Surrogate-model predictions

Crystal, Theory, Remark, Work of separation [J/m²]
Fm-3m Co2FeAl(110) on P4/nmm SrTiN2(001), ML-r2SCAN+rVV10, this method failed a lab check: work of separation, 1.1